# Values estimated by a neural network for real and hypothetical materials (not calculations)

Formula & Symmetry & System & Method & Remark & Result \\
\hline
SiGe3 covered by Si0.6Al0.4O1.8 & - & - & ML-r2SCAN with hybrid band edges & a learned potential made the glass; this method failed a lab check & electron barrier 3.59 eV \\
BaScAgS3 & Cmcm, #63 & - & ML-r2SCAN+rVV10 & without LO-TO splitting & highest zone-center phonon frequency 313 cm-1 \\
Ba2AlRuO6 & Fm-3m & - & ML-r2SCAN and HSE06 & - & electronic permittivity 5.46 \\
La3Y2Bi3 & P6_3/mcm, #193 & - & ML-r2SCAN+rVV10 & - & plasma frequency 2.27 eV \\
KTb2CuTe4(01-12) surface & R-3m, #166 & from the bulk band edges & ML-HSE06 & 4f levels left out & ionization energy 4.93 eV \\
Al0.125Ga0.875As0.5625Sb0.4375/ZnSe0.5S0.5 heterostructure, pseudomorphic on Zn0.5625Mg0.4375Se(001) & - & - & ML-HSE06 + SOC & this method failed a lab check & electron barrier from the first layer into the second -0.05 eV \\
monolayer HfSe2 on Cr(110) & - & - & ML-r2SCAN+rVV10 with HSE06 band edges & this method failed a lab check & electron barrier 0.30 eV \\
ZrZn6Sn3Ge2N12(1110) surface & I-4m2, #119 & - & ML-r2SCAN+rVV10 & - & surface energy 2.01 J/m2 \\